Estimated by a model fitted to DFT

When a complex of substitutional F on the O site and a single Mn interstitial at nearest-neighbour separation in monoclinic HfO2 is calculated with surrogate HSE06 (remark: shallow levels aren't counted), the transition level below conduction band (-1/-2) is 0.27 eV.